Learned estimates of DFT results for materials that may not exist:

Ge₂Te₃ [P1] was studied in ML-r2SCAN+rVV10, where its estimated band gap equals 1.04 eV.

Ga₅(HPO₄)₂(PO₄)₂·4H₂O [C2/c] was studied in ML-r2SCAN+U, where its estimated band gap equals 3.03 eV.

Within ML-r2SCAN, Ti₂Y₃CoC₃ [P4₂/mmc] is found to have an estimated band gap of 0.00 eV.

Within ML-r2SCAN, Pa₄Nb₃H₂Se₄N₆ [Cmmm] is found to have an estimated band gap of 0.00 eV.

Sn₁₁As₄ [F-43m] was studied in ML-r2SCAN+rVV10, where its estimated band gap equals 0.00 eV.

Within ML-r2SCAN+rVV10, Ca₁₂P₃Ir₂Br₂₁ [P-1] is found to have an estimated band gap of 1.65 eV.

Within ML-r2SCAN, Sr₃Au₄Mn₂Ga₂ [P-3m1] is found to have an estimated band gap of 0.00 eV.

Within ML-r2SCAN+rVV10, IrZn₂Sb [P6₃cm] is found to have an estimated band gap of 0.00 eV.

Within ML-r2SCAN+rVV10, C₁₂H₁₂BBrCdN₈ [P4/n] is found to have an estimated band gap of 4.78 eV.

Within ML-r2SCAN+rVV10, CuHg2BTe4 [I-4] is found to have an estimated band gap of 0.32 eV.

MgCu₂(PO₄)₂F₂ [P-1] was studied in ML-r2SCAN+U, where its estimated band gap equals 0.54 eV.

Within ML-r2SCAN+U+rVV10, Li₂Mg₆V₂O₉ [R3] is found to have an estimated band gap of 2.61 eV.

NaIr₃Hg₅ [P4/nmm] was studied in ML-r2SCAN, where its estimated band gap equals 0.00 eV.

Within ML-r2SCAN, Ta₄ZnC₃ [P6₃/mmc] is found to have an estimated band gap of 0.00 eV.

Within ML-r2SCAN+D4, Cu₃Ga₂RhTe₆ [P-31m] is found to have an estimated band gap of 0.00 eV.

Within ML-PBEsol, Ba31NdO31N [I41md] (remark: 4f levels left out) is found to have an estimated band gap of 0.86 eV.

Within ML-r2SCAN, LaCo₂Te₂ [Ibam] is found to have an estimated band gap of 0.00 eV.

Ba₈Nb₇Ru₃O₂₈ [P-3] was studied in ML-r2SCAN, where its estimated band gap equals 0.00 eV.

Cs2O [Fm-3m] was studied in ML-r2SCAN+rVV10, where its estimated band gap equals 1.58 eV.

Li₄InF₇ [P-1] was studied in ML-r2SCAN, where its estimated band gap equals 6.18 eV.

Within ML-r2SCAN, Ag₃MgO₂ [P2₁/m] is found to have an estimated band gap of 0.00 eV.

Within ML-r2SCAN, CaY₂MnTe₄O₁₄ [Cm] is found to have an estimated band gap of 2.27 eV.

Ti₂RhSn [P4/mmm] was studied in ML-r2SCAN, where its estimated band gap equals 0.00 eV.

Within ML-r2SCAN, ZrIn₂Mo₂WF₁₂ [P-1] is found to have an estimated band gap of 1.63 eV.